These notes report only estimates from a machine-learned model of what the named methods would give, not calculations or measurements. Some random noise has been added.

Estimated energy of segregation (dopant at the optimal interface site minus dopant in the semiconductor) for S at a site normally held by Si at the interface of Zr5Ge3 (Mn5Si3 type) on silicon (111) (remark: an idealized interface) (ML-predicted DFT (r2SCAN)): -2.26 eV.
Note that the ML-predicted DFT (r2SCAN) bulk-to-interface segregation energy for the Rh2Ge/SiGe (001) heterointerface hosting interstitial Ru (remark: an idealized interface) is -3.2 eV.
Entry for pentaniobium trisilicide (relaxed from COD 1528784) on germanium (111) with Sb on a host lattice site at the interface (remark: an idealized interface): ML-predicted DFT (r2SCAN) energy of segregation (dopant at the optimal interface site minus dopant in the semiconductor) = -1.4 eV.
The ML-predicted r2SCAN+rVV10 functional places the work of separation for the lead (111)/Ti-terminated Ti2AlC (0001) stack with a sheet density of 8.3e14 H atoms per cm² between the layers (remark: this method has passed no lab check, and failed one on pairs that react) at 1.3 J m⁻².
Estimated separation energy per unit area (after relaxation, impurity kept on the side that minimizes the energy) for the interface between indium (101) and disilicon dinitride oxide (010) containing N at 2.3 atoms per nm² (remark: not checked against measurements) (ML-predicted DFT (r2SCAN)): about 1.85 J m⁻².
Property: segregation energy (minimum dopant energy over interface sites minus its energy within the semiconductor); system: one Zn atom in place of a host Si atom where trimolybdenum silicide meets silicon (111) (remark: an idealized interface); ML-predicted DFT (r2SCAN) value: -2.0 eV.
The short answer is that the ML-predicted hybrid DFT (HSE06) E$_{bind}$ (neutral defects, > 0 is attractive) for the ($\mathrm{Ga_{Ge}}$–$\mathrm{Sn_{Ge}}$) defect complex in zincblende SiGe (#216, an ordered alloy) is 0.20 eV.
The entry for one vanadium atom in an interstitial position bound to a vacant site bordered by three P in substitutional positions in Si records the ML-predicted hybrid DFT (HSE06) trap binding energy (last interstitial only, all species neutral, positive if trapped) as 3.04 eV.
With exchange and correlation described by ML-predicted hybrid DFT (HSE06), the total binding energy (fully separated minus clustered, neutral charge states throughout) for a single Ge2AlV defect in diamond cubic Si (Fd-3m) is about 2.4 eV.
In this work, the interfacial work of separation for platinum (111) in contact with O-terminated PtCoO2 (0001) across an interface containing 4.2e14 S atoms per square centimetre (remark: this method has passed no lab check, and failed one on pairs that react) at the ML-predicted r2SCAN+rVV10 level is 0.4 J m⁻².
The ML-predicted hybrid DFT (HSE06) data give the total binding energy (energy released on assembling the neutral cluster from isolated neutral defects) for a dopant-vacancy complex of composition Te2Sn2V in diamond-cubic Ge (Fd$\bar{3}$m, No. 227) as 5.7 eV.
ML-predicted hybrid DFT (HSE06) puts the E_bind (energy cost of separating the pair) for neutral pair from neutral constituents for F on As's site next to Nb on Ga's site in zinc-blende GaAs (F-43m) at about 0.7 eV.
For an interface between Ir2Si and silicon (111) containing a single Ti interstitial (remark: an idealized interface), the ML-predicted DFT (r2SCAN) bulk-to-interface segregation energy is -2.6 eV.
The short answer is that the ML-predicted DFT (r2SCAN) work of separation for the silver (111)/lanthanum oxybromide (001) interface with 3.5 atoms of Mg per square nanometre (remark: not checked against measurements) is 0.3 J m⁻².
What does ML-predicted DFT (r2SCAN) give for the segregation energy (final minus initial energy as the dopant leaves the semiconductor interior for the best interface site) of the B interstitial at an interface site in the ScNi2Ga (relaxed from COD 1523490)/germanium (001) stack (remark: an idealized interface)? -2.36 eV.
